Machine-learning estimates for known or invented materials

Formula; Symmetry; Method; Bulk modulus B [GPa]
CrLi3O6V2; P2; ML-r2SCAN+U; 136
Li2Ni5PtSi4Tm2; Fmmm; ML-DFT (r2SCAN); 133